Surrogate-model predictions

formula, system, method, binding energy (positive if they attract) (Ca_W(-1) + Cd_W(0) → Ca_W–Cd_W(-1)) [eV]
bulk 2H-WSe2, Cd replacing a W atom beside Ca in place of one W atom, ML-HSE06, 1.1